A fitted model's guesses for real and hypothetical materials:

[ML-DD-RSH-CAM] CdGeN2 (cadmium germanium nitride) [No. 122], Sb on the Ge site (Sb_Ge) (remark: further charges may be stable): (1+/0) thermodynamic transition level above the valence band edge = 2.3 eV
[ML-HSE06] C (carbon) [No. 227], H interstitial (H_i) (remark: further charges may be stable): (1+/0) thermodynamic transition level above the valence band edge = 1.4 eV
[ML-r2SCAN with HSE06 band edges] PbCrSeO6 [No. 5], Se vacancy (V_Se) (remark: further charges may be stable): (1+/0) thermodynamic transition level above the valence band edge = 0.8 eV
[ML-HSE06] Zn2SnO4 (dizinc stannate) [No. 91], F on the O site (F_O) (remark: further charges may be stable): (1+/0) thermodynamic transition level above the valence band edge = 3.3 eV
[ML-r2SCAN with HSE06 band edges] La2WO6 [C2/c], Zr on La's site (remark: further charges may be stable): (1+/0) thermodynamic transition level above the valence band edge = 3.5 eV
[ML-HSE06] Ca4Nb2O9 [No. 14], Mn on the Ca site (Mn_Ca) (remark: further charges may be stable): (1+/0) thermodynamic transition level above the valence band edge = 2.5 eV
[ML-HSE06] In6TeO12 [No. 148], Ce on the In site (Ce_In) (remark: further charges may be stable): (1+/0) thermodynamic transition level above the valence band edge = 2.4 eV
[ML-HSE06] AgScO2 [No. 166], F on the O site (F_O) (remark: further charges may be stable): (1+/0) thermodynamic transition level above the valence band edge = 3.0 eV
[ML-r2SCAN with HSE06 band edges] BaY2ZnSe5 [No. 140], Y antisite on the Zn site (Y_Zn) (remark: further charges may be stable): (1+/0) thermodynamic transition level above the valence band edge = 1.7 eV
[ML-r2SCAN with HSE06 band edges] Ba7Sr4CaS12 [No. 186], F on the S site (F_S) (remark: further charges may be stable): (1+/0) thermodynamic transition level above the valence band edge = 3.1 eV
[ML-r2SCAN with HSE06 band edges] Sr2TiO4 (distrontium titanate) [No. 14], F on the O site (F_O) (remark: further charges may be stable): (1+/0) thermodynamic transition level above the valence band edge = 4.5 eV
[ML-HSE06] KS2O3 [Cc], interstitial H (remark: further charges may be stable): (1+/0) thermodynamic transition level above the valence band edge = 2.4 eV
[ML-HSE06] RbNbO3 [R-3c], interstitial O (remark: further charges may be stable): (1+/0) thermodynamic transition level above the valence band edge = 1.2 eV
[ML-DD-RSH-CAM] Ag6Se10O33 [No. 2], interstitial Ag (Ag_i) (remark: further charges may be stable): (1+/0) thermodynamic transition level above the valence band edge = 3.6 eV
[ML-HSE06] TlOH·H2O [Cmc21], N on O's site (remark: further charges may be stable): (1+/0) thermodynamic transition level above the valence band edge = 0.9 eV
[ML-PBE0] B1 magnesium monoxide, Sc on the Mg site (Sc_Mg) (remark: further charges may be stable): (1+/0) thermodynamic transition level above the valence band edge = 6.6 eV
[ML-r2SCAN+rVV10 with HSE06 band edges] Ag3AuSeS [No. 199], Y on the Ag site (Y_Ag) (remark: further charges may be stable): (1+/0) thermodynamic transition level above the valence band edge = 1.0 eV
[ML-HSE06] Na2HgO2 [No. 139], Cl on the O site (Cl_O) (remark: further charges may be stable): (1+/0) thermodynamic transition level above the valence band edge = 1.9 eV
[ML-r2SCAN with HSE06 band edges] Ca2ZnN2 [No. 139], Tm on the Ca site (Tm_Ca) (remark: further charges may be stable; 4f levels left out): (1+/0) thermodynamic transition level above the valence band edge = 1.5 eV
[ML-r2SCAN+rVV10 with HSE06 band edges] Mg2HgZnSe4 [No. 121], Al on the Zn site (Al_Zn) (remark: further charges may be stable): (1+/0) thermodynamic transition level above the valence band edge = 2.1 eV
[ML-HSE06] Ag2GeTeS2 [No. 44], Ge antisite on the Ag site (Ge_Ag) (remark: further charges may be stable): (1+/0) thermodynamic transition level above the valence band edge = 0.9 eV
[ML-r2SCAN with HSE06 band edges] In4Sn3O12 [No. 1], N on the O site (N_O) (remark: further charges may be stable): (1+/0) thermodynamic transition level above the valence band edge = 1.2 eV
[ML-r2SCAN with HSE06 band edges] Zn2TaN3 [No. 36], Zn antisite on the N site (Zn_N) (remark: further charges may be stable): (1+/0) thermodynamic transition level above the valence band edge = 2.5 eV
[ML-HSE06] BiNbO4 (bismuth orthoniobate) [No. 88], Nb antisite on the Bi site (Nb_Bi) (remark: further charges may be stable): (1+/0) thermodynamic transition level above the valence band edge = 3.2 eV